- ScPtIn2 (#15): ML-r2SCAN lowest of the three principal unscreened plasma energies 2.94 eV
- Sr5IrAu4 (#123): ML-r2SCAN lowest of the three principal unscreened plasma energies 4.30 eV
- La3GaN (#74): ML-r2SCAN+rVV10 lowest of the three principal unscreened plasma energies 2.95 eV
- dihafnium selenide (#194): ML-r2SCAN lowest of the three principal unscreened plasma energies 2.28 eV
- Sr2Ti18Zn3Si3N15 (#6): ML-r2SCAN lowest of the three principal unscreened plasma energies 0.85 eV
- CuRhIr2 (#119): ML-r2SCAN lowest of the three principal unscreened plasma energies 3.91 eV
- Sr12RhAu6 (#148): ML-r2SCAN lowest of the three principal unscreened plasma energies 1.80 eV
- SrRu2As2 (#139): ML-r2SCAN lowest of the three principal unscreened plasma energies 3.05 eV
- BaZr2Mg2 (P4/mbm): ML-r2SCAN lowest of the three principal unscreened plasma energies 2.01 eV
- CaAl10ZnTe3Au2 (#65): ML-r2SCAN lowest of the three principal unscreened plasma energies 1.81 eV
- La6RhCu (#12): ML-r2SCAN+rVV10 lowest of the three principal unscreened plasma energies 2.32 eV
- PtPdSi4 (#166): ML-r2SCAN lowest of the three principal unscreened plasma energies 4.96 eV
- AgTiZn2 (#123): ML-r2SCAN lowest of the three principal unscreened plasma energies 4.01 eV
- TaNbMoRh (#99): ML-r2SCAN lowest of the three principal unscreened plasma energies 4.63 eV
- Mn3Cu4Po6Pd (#166): ML-r2SCAN lowest of the three principal unscreened plasma energies 2.08 eV
- Ta6NiIn2 (#189): ML-r2SCAN lowest of the three principal unscreened plasma energies 1.80 eV